Estimated by a model fitted to DFT

{"compound": "theta-Al₂O₃", "system": "defect pair of chromium in an interstitial position and substitutional tantalum on the aluminum site", "method": "ML-estimated HSE06", "remark": "shallow levels aren't counted", "transition level above valence band (+4/+3) [eV]": 1.8}